Estimated by a model fitted to DFT

{"formula": "hexagonal HfB2(10-11)/orthorhombic Ni2Si(001) interface", "xc": "ML-predicted r2SCAN+rVV10", "work of separation [J/m²]": 4.11}
{"formula": "cubic Ti3InN(100)/cubic SrS(100) interface", "xc": "ML-predicted r2SCAN+rVV10", "remark": "this method failed a lab check: work of separation", "work of separation [J/m²]": 1.05}
{"formula": "rhombohedral Ni3S2(10-11)/hexagonal YCu5(10-10) interface", "xc": "ML-predicted r2SCAN+rVV10", "work of separation [J/m²]": 2.62}
{"formula": "hexagonal NbB2(0001)/rhombohedral Ti5Al2C3(0001) interface", "xc": "ML-predicted r2SCAN+rVV10", "work of separation [J/m²]": 7.45}
{"formula": "cubic Rh(111)/hexagonal Ta2AlC(0001) interface", "xc": "ML-predicted r2SCAN+rVV10", "work of separation [J/m²]": 6.38}
{"formula": "rhombohedral TeO3(01-12)/orthorhombic YAlO3(100) interface", "xc": "ML-predicted r2SCAN+rVV10", "work of separation [J/m²]": 2.78}
{"formula": "orthorhombic Cu2GeTe3(121)/hexagonal Nb2GaC(0001) interface", "xc": "ML-predicted r2SCAN+rVV10", "work of separation [J/m²]": 3.08}
{"formula": "trigonal CaMg2Sb2(10-11)/hexagonal BaAgP(10-10) interface", "xc": "ML-predicted r2SCAN+rVV10", "work of separation [J/m²]": 0.83}